Estimated by a model fitted to DFT

- NbIr(110) (P4/mmm)/HfIr3(100) (Pm-3m): surrogate r2SCAN+rVV10 work of separation 7.8 J/m2
- Co(0001) (P6_3/mmc)/TiGa3(101) (I4/mmm): surrogate r2SCAN+rVV10 work of separation 3.5 J/m2
- SrZn2P2(0001) (P-3m1)/LiI(111) (Fm-3m): surrogate r2SCAN+rVV10 work of separation 0.7 J/m2
- Er(0001) (P6_3/mmc)/BaCl2(001) (Pnma): surrogate r2SCAN+rVV10 (remark: this method failed a lab check: work of separation) work of separation 0.7 J/m2
- Cs2PbCl6(100) (Fm-3m)/CaTe(100) (Fm-3m): surrogate r2SCAN+rVV10 work of separation 0.2 J/m2
- Ta2Ni(101) (I4/mcm)/NaN3(11-20) (R-3m): surrogate r2SCAN+rVV10 (remark: this method failed a lab check: work of separation) work of separation 0.9 J/m2
- La(001) on W2B(101) (CuAl2 structure): surrogate r2SCAN+rVV10 (remark: this method has passed no lab check, and failed one on pairs that react) work of separation 3.4 J/m2
- NiAl(110) (Pm-3m)/BaTiO3(100) (P4mm): surrogate r2SCAN+rVV10 (remark: this method failed a lab check: work of separation) work of separation 1.8 J/m2
- YSi2(11-20) (P6/mmm)/YB4(100) (P4/mbm): surrogate r2SCAN+rVV10 work of separation 2.9 J/m2
- V8N(100) (P4_2/mnm)/Cs(110) (Im-3m): surrogate r2SCAN+rVV10 work of separation 0.8 J/m2
- 6H SiC(0001)A on P21/m V2O5(001): surrogate r2SCAN+rVV10 work of separation 2.2 J/m2
- AlAs(111)A (F-43m)/SrF2(111) (Fm-3m): surrogate r2SCAN+rVV10 work of separation 1.1 J/m2
- ZrIr3(100) (Pm-3m)/Cs(100) (Im-3m): surrogate r2SCAN+rVV10 work of separation 1.6 J/m2
- Pm-3m ErMg(100) on P4/mmm TaRu(110): surrogate r2SCAN+rVV10 work of separation 3.3 J/m2
- C2/c LuNbO4(010) on Pna21 ZnSiN2(010): surrogate r2SCAN+rVV10 work of separation 2.7 J/m2
- ZrSi(001) (Cmcm)/ScB2(11-20) (P6/mmm): surrogate r2SCAN+rVV10 work of separation 3.2 J/m2
- Ca(001) on a β-silicon nitride-type Si3N4(0001) substrate: surrogate r2SCAN+rVV10 (remark: this method failed its lab check) work of separation 2.2 J/m2
- Mo2GaC(0001) (P6_3/mmc)/CaF2(110) (Fm-3m): surrogate r2SCAN+rVV10 (remark: this method failed a lab check: work of separation) work of separation 0.9 J/m2
- P-3m1 Sc2C(01-11) on P63/mmc Mg(0001): surrogate r2SCAN+rVV10 work of separation 1.5 J/m2
- FePt(100) (P4/mmm)/MgS(100) (Fm-3m): surrogate r2SCAN+rVV10 (remark: this method failed a lab check: work of separation) work of separation 1.5 J/m2
- PbTe(100) (Fm-3m)/MgSe2(100) (Pa-3): surrogate r2SCAN+rVV10 work of separation 0.7 J/m2
- K(110) on ZrO2(−111) (baddeleyite structure): surrogate r2SCAN+rVV10 (remark: this method failed a lab check: a work of adhesion's change between two substrates) work of separation 0.6 J/m2
- VP(10-10) (P6_3/mmc)/MgCl2(0001) (P-3m1): surrogate r2SCAN+rVV10 (remark: this method failed a lab check: work of separation) work of separation 0.2 J/m2
- Fm-3m TbN(100) on Pn-3m Ag2O(110): surrogate r2SCAN+rVV10 work of separation 2.2 J/m2